crystal, symmetry, functional, remark, result
NiIrTl, C2/m, ML-DFT (r2SCAN), -, unscreened plasma energy (minimum over polarisation directions) 2.56 eV
MoCo3GaZn3Ba5, P-1, ML-DFT (r2SCAN), -, Young's modulus of elasticity 25.8 GPa
yttrium copper platinum arsenide (Y2Cu3PtAs4), P-4m2, ML-DFT (r2SCAN), -, imaginary part of the dielectric constant due to interband transitions at 5 eV 8.14
"α-Ti2Se (010) on top of cubic RuAl (100), lattice match 3", -, ML-r2SCAN+rVV10, -, contact potential difference (CPD) -0.67 eV
intermetallic Pd5AgZn4, P4/mmm, ML-DFT (r2SCAN), -, unscreened Drude plasma energy 6.83 eV
RhI3, R-3, ML-r2SCAN+rVV10, -, ab-plane hole mass 1.77 m0
intermetallic RuGa3, Pmmn, ML-DFT (r2SCAN), -, binding energy per atom relative to free atoms (SOC included) 3.92 eV per atom
interface between Zn (0001) and BaO (001), -, ML-r2SCAN+rVV10, this method failed a lab check, contact angle 63 deg